A fitted model's guesses for possibly hypothetical materials (not simulated directly)

When amorphous Ta₀.₄₁Y₀.₃₃Si₀.₂₆O₂.₀₄ is calculated with ML-r²SCAN (remark: a learned potential made the glass), the formation energy is -3.2 eV/atom.
We ran ML-r²SCAN on amorphous silicon titanium oxynitride (Ti/(Si+Ti) = 0.04, N/(N+O) = 0.14) (remark: a learned potential made the glass) and found that its formation energy is -2.6 eV/atom.
We ran ML-r2SCAN+D3 on amorphous Ge₀.₂₃Se₀.₃S₀.₄₇ (remark: a learned potential made the glass) and found that its formation energy is -0.1 eV/atom.
We ran ML-r²SCAN on amorphous Si71La29 oxynitride with 33% N (remark: a learned potential made the glass) and found that its formation energy is -2.5 eV/atom.